Values estimated by a neural network (not simulated directly):

We ran ML-r2SCAN+rVV10 with HSE06 band edges on CuScO2 (11-20) covered by MoP (10-10) (remark: this method failed a lab check) and found that its n-type Schottky barrier height is 2.15 eV.
When cubic C (110) covered by CoAl (110) is calculated with ML-r2SCAN+rVV10 with HSE06 band edges (remark: this method failed a lab check), the n-type Schottky barrier height is 4.22 eV.
We ran ML-r2SCAN+rVV10 with HSE06 band edges on HfPdSn (100) covered by TiAlN2 (001) [rock salt (100)] (remark: this method failed a lab check) and found that its n-type Schottky barrier height is 0.18 eV.
We ran ML-r2SCAN+rVV10 with HSE06 band edges on Fm-3m Rh(111) on I41/amd ThSiO4(110) (remark: this method failed a lab check) and found that its n-type Schottky barrier height is 2.93 eV.
When B6P (01-12) covered by Ta (110) is calculated with ML-r2SCAN+rVV10 with HSE06 band edges (remark: this method failed a lab check), the n-type Schottky barrier height is 1.06 eV.
When BaO (100) covered by Cu6Sn5 (100), coincidence cell 2 is calculated with ML-r2SCAN+rVV10 with HSE06 band edges (remark: this method failed a lab check), the n-type Schottky barrier height is 0.95 eV.
We ran ML-r2SCAN+rVV10 with HSE06 band edges on BeO (10-10) covered by Pd (100) (remark: this method failed a lab check) and found that its n-type Schottky barrier height is 5.56 eV.
We ran ML-r2SCAN+rVV10 with HSE06 band edges on ZnTe (110) covered by Cu (111) (remark: this method failed a lab check) and found that its n-type Schottky barrier height is 0.96 eV.
We ran ML-r2SCAN+rVV10 with HSE06 band edges on CaS (100) covered by Cr2AlC (0001), coincidence cell 2 (remark: this method failed a lab check) and found that its n-type Schottky barrier height is 0.33 eV.
When CaHI (001) covered by Pd5B2 (100) is calculated with ML-r2SCAN+rVV10 with HSE06 band edges (remark: this method failed a lab check), the n-type Schottky barrier height is 1.11 eV.
When B6O (0001) covered by TaGe2 (10-11) is calculated with ML-r2SCAN+rVV10 with HSE06 band edges (remark: this method failed a lab check), the n-type Schottky barrier height is 0.32 eV.
When Bi2O2S (110) covered by Ti (0001) is calculated with ML-r2SCAN+rVV10 with HSE06 band edges (remark: this method failed a lab check), the n-type Schottky barrier height is -0.37 eV.
When SrNb2O6 (101) covered by Au (110) is calculated with ML-r2SCAN+rVV10 with HSE06 band edges (remark: this method failed a lab check), the n-type Schottky barrier height is 0.91 eV.
We ran ML-r2SCAN+rVV10 with HSE06 band edges on Sm2O2S (0001) covered by tetragonal MoO2 (100) (remark: this method failed a lab check; 4f levels left out) and found that its n-type Schottky barrier height is 2.32 eV.
When P4/mmm NbRu(110) on Pnnm In4Se3(010) is calculated with ML-r2SCAN+rVV10 with HSE06 band edges (remark: this method failed a lab check), the n-type Schottky barrier height is 0.11 eV.
When P-62m Pd2Si(10-10) on R-3m SrZrN2(10-14) is calculated with ML-r2SCAN+rVV10 with HSE06 band edges (remark: this method failed a lab check), the n-type Schottky barrier height is -0.06 eV.
When Fm-3m Co2MnSi(111) on F-43m CdSe(111)A is calculated with ML-r2SCAN+rVV10 with HSE06 band edges (remark: this method failed a lab check), the n-type Schottky barrier height is -0.08 eV.
We ran ML-r2SCAN+rVV10 with HSE06 band edges on In2O3 (110) covered by NbSe2 (0001) (remark: this method failed a lab check) and found that its n-type Schottky barrier height is 1.22 eV.
We ran ML-r2SCAN+rVV10 with HSE06 band edges on cubic CsPbBr3 (100) covered by Os (0001) (remark: this method failed a lab check) and found that its n-type Schottky barrier height is 0.69 eV.
When PbS (111) covered by δ-NbN (100) is calculated with ML-r2SCAN+rVV10 with HSE06 band edges (remark: this method failed a lab check), the n-type Schottky barrier height is -0.44 eV.
When CaMg2As2 (0001) covered by WC (11-20) is calculated with ML-r2SCAN+rVV10 with HSE06 band edges (remark: this method failed a lab check), the n-type Schottky barrier height is 0.68 eV.
When Pm-3n Mo3Ge(100) on P4mm PbTiO3(100) is calculated with ML-r2SCAN+rVV10 with HSE06 band edges (remark: this method failed a lab check), the n-type Schottky barrier height is 0.46 eV.
We ran ML-r2SCAN+rVV10 with HSE06 band edges on rhombohedral Ga2O3 (0001) covered by Li (100) (remark: this method failed a lab check) and found that its n-type Schottky barrier height is 0.18 eV.
When Ag5SbS4 (110) covered by Ti3AlC (111) is calculated with ML-r2SCAN+rVV10 with HSE06 band edges (remark: this method failed a lab check), the n-type Schottky barrier height is 0.55 eV.